Machine-learning estimates, not calculations

HfO2 [Pca21], nearest-neighbour pair of interstitial K and one La atom in place of a host Hf atom by ML-HSE06 -> charge-neutral pair binding energy 5.37 eV
zircon, ZrSiO4, 1NN complex of one Hf atom in place of a host Si atom with a single H interstitial by estimated HSE06 -> binding energy (positive if they attract) (Hf_Si(0) + H_i(-1) → Hf_Si–H_i(-1)) 0.48 eV
diamond cubic Si [Fd-3m], Br at a site normally held by Si and a single Al atom replacing Si side by side by ML-HSE06 -> binding energy (attraction positive) for Al_Si(-1) + Br_Si(+3) → Al_Si–Br_Si(+2) 1.89 eV
4H-SiC, Ga substituting for C with B at a site normally held by C as its nearest neighbour by estimated HSE06 -> binding energy (attraction positive) for B_C(0) + Ga_C(+2) → B_C–Ga_C(+2) 1.22 eV
sapphire (aluminum oxide), pair made of substitutional carbon on the oxygen site and vanadium in an interstitial position by estimated HSE06 hybrid DFT -> association energy (positive means attraction) for (C_O–vanadium_i)^{0} from C_O^{-1} + vanadium_i^{+1} 2.78 eV
w-AlN, Cl on N's site next to In on Al's site by ML-HSE06 -> equilibrium binding energy at the conduction band's bottom 0.6 eV
HfZrO4 [Pc], single Mn atom replacing Hf in the first coordination shell of the N-on-O substitution, an ordered alloy by ML-estimated HSE06 -> neutral-state association energy 1.03 eV
B1 MgO, complex of indium on the magnesium site and a Ti_Mg substitution by ML-HSE06 -> binding energy evaluated at mid-gap -0.4 eV
GaInO4Zn [P2/m, No. 10], missing gallium atom complexed with vanadium at an interstitial site, long-range-ordered alloy by surrogate HSE06 -> binding energy (positive if they attract) (v_Ga(-3) + vanadium_i(+2) → v_Ga–vanadium_i(-1)) 4.46 eV
zinc-blende GaAs, nearest-neighbor pair of an arsenic atom at an interstitial site and a niobium atom occupying a gallium site by estimated HSE06 -> binding energy (positive if they attract) (Nb_Ga(0) + As_i(0) → Nb_Ga–As_i(0)) 1.13 eV
zinc-blende ZnS, Ag_Zn-Li_i complex by ML-HSE06 -> binding energy of the 0 complex 0.75 eV
monoclinic ZrO2, complex of substitutional B on the Zr sublattice and a Te_O substitution by ML-HSE06 -> pair binding energy (B_Zr(-1) + Te_O(+4) → B_Zr–Te_O(+3)) 4.23 eV
beta-Ga2O3 [C2/m], Mo substituting for Ga next to S in place of one O atom by ML-predicted HSE06 -> binding energy for Mo_Ga(+3) + S_O(+2) → Mo_Ga–S_O(+5) -1.44 eV
Ge-I, P_Ge substitution beside Ag in place of one Ge atom by estimated HSE06 -> charge-conserving binding energy for Ag_Ge(-1) + P_Ge(+1) → Ag_Ge–P_Ge(0) 0.87 eV
CuAu-I ordered InGaAs2, C on the In sublattice in the first coordination shell of the Cd_Ga substitutional defect, an ordered alloy by estimated HSE06 -> binding energy (Fermi level at the valence band's top) 0.65 eV
β-Si3N4, nearest-neighbour pair of the Ta_Si substitutional defect and Ta substituting for Si by surrogate HSE06 -> association energy for Ta_Si(-1) + Ta_Si(0) → Ta_Si–Ta_Si(-1) 1.65 eV
rutile TiO2, Lu_Ti substitution paired with Mg in place of one Ti atom by estimated HSE06 -> energy gain upon Lu_Ti(-1) + Mg_Ti(0) → Lu_Ti–Mg_Ti(-1) 0.39 eV
rhombohedral LaAlO3 [R-3c], S at a site normally held by O with Fe on the Al sublattice as its nearest neighbour by ML-predicted HSE06 -> binding energy for all-neutral constituents 0.34 eV
alpha-GaN, W substituting for Ga paired with an extra Cl atom between lattice sites at nearest-neighbour distance by ML-predicted HSE06 -> equilibrium binding energy at mid-gap 0.26 eV
α-quartz SiO2, Ca occupying one Si site in the first coordination shell of the O interstitial by estimated HSE06 -> binding energy (positive if they attract) (Ca_Si(+1) + O_i(+1) → Ca_Si–O_i(+2)) 2.6 eV
zinc-blende InP [F-43m], nearest-neighbour configuration of In occupying one P site and F occupying one P site by ML-HSE06 -> binding energy (positive if they attract) (between neutral defects) 1.45 eV